Estimates from a network trained on simulations for materials that may not exist

[ML-r2SCAN meta-GGA] Ta in Al at 850 K: Gibbs free energy of grain boundary segregation = -0.31 eV
[ML-r2SCAN meta-GGA] sulfur in copper at 400 K: Gibbs free energy of grain boundary segregation = -1.04 eV
[ML-r2SCAN meta-GGA] tellurium in platinum at 900 K: Gibbs free energy of grain boundary segregation = -0.70 eV
[ML-r2SCAN meta-GGA] manganese in copper at 700 K: Gibbs free energy of grain boundary segregation = -0.23 eV
[ML-r2SCAN meta-GGA] bromine in aluminum at 450 K: Gibbs free energy of grain boundary segregation = -1.65 eV
[ML-r2SCAN meta-GGA] mercury in palladium at 550 K: Gibbs free energy of grain boundary segregation = -0.24 eV
[ML-r2SCAN meta-GGA] lithium in platinum at 450 K: Gibbs free energy of grain boundary segregation = 0.00 eV
[ML-r2SCAN meta-GGA] P in an hcp Co matrix (T = 450 K): Gibbs free energy of grain boundary segregation = -0.83 eV
[ML-r2SCAN meta-GGA] Pd in Ru at 900 K: Gibbs free energy of grain boundary segregation = -0.37 eV
[ML-r2SCAN meta-GGA] Zr in Au at 550 K: Gibbs free energy of grain boundary segregation = -0.21 eV
[ML-r2SCAN meta-GGA] nitrogen in tungsten at 800 K: Gibbs free energy of grain boundary segregation = -2.78 eV
[ML-r2SCAN meta-GGA] osmium in molybdenum at 600 K: Gibbs free energy of grain boundary segregation = -0.90 eV
[ML-r2SCAN meta-GGA] Re in Pt at 400 K: Gibbs free energy of grain boundary segregation = -0.03 eV
[ML-r2SCAN meta-GGA] tellurium in rhodium at 550 K: Gibbs free energy of grain boundary segregation = -0.93 eV
[ML-r2SCAN meta-GGA] bismuth in cobalt at 550 K: Gibbs free energy of grain boundary segregation = -1.07 eV
[ML-r2SCAN meta-GGA] Li in Co at 900 K: Gibbs free energy of grain boundary segregation = -0.23 eV
[ML-r2SCAN meta-GGA] tellurium in iridium at 650 K: Gibbs free energy of grain boundary segregation = -1.33 eV
[ML-r2SCAN meta-GGA] indium in rhodium at 750 K: Gibbs free energy of grain boundary segregation = -0.52 eV
[ML-r2SCAN meta-GGA] hydrogen in ruthenium at 700 K: Gibbs free energy of grain boundary segregation = -0.49 eV
[ML-r2SCAN meta-GGA] gallium in titanium at 500 K: Gibbs free energy of grain boundary segregation = -0.24 eV
[ML-r2SCAN meta-GGA] Y in Mo at 600 K: Gibbs free energy of grain boundary segregation = -1.44 eV
[ML-r2SCAN meta-GGA] Y in Ti at 550 K: Gibbs free energy of grain boundary segregation = -0.27 eV
[ML-r2SCAN meta-GGA] arsenic in molybdenum at 600 K: Gibbs free energy of grain boundary segregation = -1.23 eV
[ML-r2SCAN meta-GGA] Co in Pt at 550 K: Gibbs free energy of grain boundary segregation = 0.04 eV